Estimates, from a fitted model

ML-estimated total thermal conductivity [W/(m K)]:
Gd3Ge2P4S15 | 1.3
AsNi2Sb2Tm2V | 4.5
GdSr2As4Se12Sb | 0.52
Cr2PtS8 | 5.4
NbSe2V | 6.2
AgBiOTe | 0.61
B3ErO10Sr4 | 1.6